{"formula": "Mg₂Na₄OSe₃", "sg": "Cm, #8", "xc": "ML-DFT-r2SCAN", "estimated band-gap energy [eV]": 2.75}